All values below are estimates from a machine-learned model of what the named method would give, not calculations or measurements. Some random noise has been added.

For one S atom in an interstitial position and the Mg_Ge substitutional defect in adjacent positions in the rutile GeO2 lattice (remark: all defects neutral), the pair binding energy at the estimated HSE06 level of theory is 3.6 eV.
Within the estimated r2SCAN approximation, the interfacial dopant segregation energy for substitutional B on the Ge site placed at the Cu-on-Ge(110) interface (remark: an idealized interface) takes the value -0.2 eV.
According to estimated r2SCAN+rVV10, the work of separation after relaxation for the W(110)-on-α-cristobalite-type SiO2(101) interface carrying 0.73 ML of Cl (remark: this method failed a lab check: a work of adhesion's change between two substrates) equals 0.5 J/m².
With the estimated HSE06 functional, the binding energy (cost of moving the two defects far apart, all species neutral) for germanium with substitutional Br sitting right next to Si occupying one Ge site works out to 0.2 eV.
We report the estimated HSE06 total complex binding energy (summed formation energies of the neutral constituents minus that of the neutral cluster) for the Se2V complex in silicon as 5.72 eV.
Next is one Co atom in an interstitial position at the interface that Ge(110) forms with IrGe (remark: an idealized interface), where estimated r2SCAN puts the bulk-to-interface transfer energy (dopant energy at the best interface site minus that in the semiconductor) at -1.9 eV.
For a system consisting of one O atom in an interstitial position at the SiGe(001) face beneath a layer of amorphous ScTaO4 (remark: an idealized interface; a learned potential made the glass), the estimated r2SCAN segregation energy (minimum dopant energy over interface sites minus its energy within the semiconductor) is about -0.6 eV.
Question: For the Ru(0001)/rock salt-type SrO(110) stack with 12.5 atoms/nm² of N between the layers (remark: this method failed a lab check: a work of adhesion's change between two substrates), what is the relaxed film-substrate work of separation in estimated r2SCAN+rVV10? Answer: 1.5 J/m².
The estimated r2SCAN+rVV10 result for the work of separation (relaxed, with the impurity staying on whichever surface gives the lower energy) of rhombohedral oxyfluoride-type YOF(0001) coated with Cr(110), with 3.0e14 F atoms per square centimetre at the boundary (remark: this method failed a lab check: a work of adhesion's change between two substrates) is 0.70 J/m2.
What does estimated r2SCAN give for the segregation energy (dopant energy at the best interface site minus that inside the semiconductor) of an interface between Er5Si3 and Si(111) containing one Zr atom in an interstitial position (remark: an idealized interface)? about -2.3 eV.
As for a substitutional N atom sitting between the YSb film and the Si(001) surface (remark: an idealized interface), the bulk-to-interface transfer energy (dopant energy at the best interface site minus that in the semiconductor) with estimated r2SCAN comes out at -2.17 eV.
[estimated r2SCAN] The separation energy per unit area (after relaxation, impurity kept on the side that minimizes the energy) for an overlayer of Re(0001) on tetragonal zirconia-type HfO2(101) with N at a coverage of 0.57 ML at the buried interface (remark: not checked against measurements) is 0.9 J/m2.
Our estimated HSE06 estimate of the interstitial detachment energy (cost of moving the added interstitial far from the cluster, all species neutral) for the defect in Si (Fd-3m) made by adding an extra Mn atom between lattice sites to a complex of one vacancy and two Be on adjoining lattice sites is about 2.1 eV.
In this work, the film-substrate work of separation (including relaxation, with the impurity remaining on the surface where it is more stable) for Zr(0001) bonded to La2O3(0001) (A-type sesquioxide structure) with 12.2 atoms of B per square nanometre in between (remark: not checked against measurements) at the estimated r2SCAN level is about 1.4 J/m².
The segregation energy per dopant atom obtained with estimated r2SCAN for an extra vanadium atom between lattice sites at the Si(001) face beneath a layer of Ni2In3 (relaxed from COD 1538148) (remark: an idealized interface) is about -1.78 eV.
The segregation energy per dopant atom obtained with estimated r2SCAN for a single C interstitial at the SiGe(001) face beneath a layer of CaSi (remark: an idealized interface) is -1.5 eV.
